crystal & theory & remark & work of separation W_sep [J/m^2] \\
\hline
ZnGeAs2(110) [I-42d]/RbSmS2(0001) [R-3m] junction & ML-r2SCAN+rVV10 & this method failed a lab check & 0.24 \\
CdP2(100) [Pna21]/BiNbO4(010) [Pnna] junction & ML-r2SCAN+rVV10 & this method failed a lab check & 0.68 \\
Fm-3m NaI(100) on P63/mmc Ru(0001) & ML-r2SCAN+rVV10 & this method failed a lab check & 0.94 \\
P63/mmc Mg(0001) on Cmc21 MoP2(111) & ML-r2SCAN+rVV10 & this method failed a lab check & 1.86 \\